# Surrogate-model predictions for materials that may not exist (not simulated directly)

1. Sr3Y(BO3)3 in R-3, at 300 K: ML-DFT (r2SCAN) κ_L (isotopically pure) 1.18 W/(m K)
2. LiInGaAsS2 in C2/m: ML-r²SCAN+rVV10 average LTC at 300 K excluding isotope scattering, from r2SCAN Boltzmann transport calculations 6.3 W/(m K)
3. LaYV2O8 in I-4m2, at 300 K: ML-DFT (r2SCAN) κ_L (isotopically pure) 5.3 W/(m K)
4. Sb2S5 in C2/c, at 300 K: ML-DFT (r2SCAN) κ_L (isotopically pure) 1.04 W/(m K)
5. Ta2SnPdF13 in P1, at 300 K: ML-DFT (r2SCAN) κ_L (isotopically pure) 0.65 W/(m K)
6. K2Si4O9 in P-1: ML-DFT (r2SCAN) average LTC at 300 K excluding isotope scattering, from r2SCAN Boltzmann transport calculations 1.44 W/(m K)
7. Na4OsO5 in Cmmm, at 300 K: ML-DFT (r2SCAN) κ_L (isotopically pure) 3.4 W/(m K)
8. ZrMoO5 in C2/c, at 300 K: ML-DFT (r2SCAN) κ_L (isotopically pure) 1.97 W/(m K)
9. TaI2OF in Cmcm, at 300 K: ML-r²SCAN+rVV10 κ_L (isotopically pure) 6.8 W/(m K)
10. Hg2GaS3I in P2_1, temperature: 300: ML-r²SCAN+rVV10 average LTC at 300 K excluding isotope scattering, from r2SCAN Boltzmann transport calculations 0.49 W/(m K)
11. FeCu7Si7PO25 in P2/c, at 300 K: ML-r²SCAN+U κ_L (isotopically pure) 2.88 W/(m K)
12. AcPS in I-43m, at 300 K: ML-DFT (r2SCAN) κ_L (isotopically pure) 4.5 W/(m K)
13. Cs4Rb2Te3 in Cccm, at 300 K: ML-DFT (r2SCAN) κ_L (isotopically pure) 0.36 W/(m K)
14. Dy2Co(SO4)2(TeO3)2 in P-1, at 300 K: ML-r²SCAN+U κ_L (isotopically pure) 1.58 W/(m K)
15. NaFeGeO4 in Pnma, temperature: 300: ML-DFT (r2SCAN) average LTC at 300 K excluding isotope scattering, from r2SCAN Boltzmann transport calculations 5.0 W/(m K)
16. InAlWO6 in P42nm, at 300 K: ML-DFT (r2SCAN) κ_L (isotopically pure) 10.3 W/(m K)
17. Sr4Y2MnNiS10 in R3, at 300 K: ML-DFT (r2SCAN) κ_L (isotopically pure) 1.11 W/(m K)
18. Tl4AtI3Cl8 in Fm-3m, at 300 K: ML-r²SCAN+rVV10 κ_L (isotopically pure) 0.306 W/(m K)
19. Rb3NaS2 in Ibam, at 300 K: ML-r²SCAN+rVV10 κ_L (isotopically pure) 1.15 W/(m K)
20. Mg2MoO4(TeO3) in P-1, at 300 K: ML-DFT (r2SCAN) κ_L (isotopically pure) 2.62 W/(m K)
21. Mg14MnFeO16 in Pmmm, at 300 K: ML-r²SCAN+U κ_L (isotopically pure) 26.2 W/(m K)
22. SrCaLaBiO6 in Pc, at 300 K: ML-DFT (r2SCAN) κ_L (isotopically pure) 2.36 W/(m K)
23. Na4Mn2CN3O12 in P4mm, at 300 K: ML-r²SCAN+rVV10 κ_L (isotopically pure) 1.20 W/(m K)
24. In5As3S3 in Pmm2: ML-r²SCAN+rVV10 average LTC at 300 K excluding isotope scattering, from r2SCAN Boltzmann transport calculations 4.3 W/(m K)